Values estimated by a neural network (not simulated directly):

amorphous 49.3Al$_{2}$O$_{3}$-26.9ZrO$_{2}$-23.9MgO (mol%) by ML-r²SCAN+rVV10 (remark: a learned potential made the glass) → formation energy per atom (E$_{form}$) -3.27 eV per atom
strontium(001)/Hf-ended hafnium diboride (0001) (aluminium diboride type) stack by ML-r²SCAN+rVV10 (remark: this method failed a lab check) → work of separation W$_{sep}$ 1.71 J/m^2